Mg2Zn3SeS4 (I-4m2), Li atom occupying a Mg lattice site / ML-r2SCAN with HSE06 band edges (remark: further charges may be stable) / transition level above valence band (0/-1) 0.79 eV
LiSbF6 (R-3), Si atom occupying a Sb lattice site / ML-DFT-HSE06 (remark: further charges may be stable) / transition level above valence band (0/-1) 2.63 eV